crystal & space group & theory & ε$_2$ at 0.75 eV excluding the intraband (Drude) term \\
\hline
Ba$_6$P$_3$Rh$_3$Au$_4$ & No. 107 & ML-r2SCAN+rVV10 & 19.4 \\
MgTa$_4$Pt$_5$ & No. 38 & ML-r2SCAN meta-GGA & 51.0 \\
LiLa$_3$Te$_4$ & No. 139 & ML-r2SCAN+rVV10 & 5.5 \\
Sr8Mg12Al3Ag16Rh & Cm & ML-r2SCAN meta-GGA & 65 \\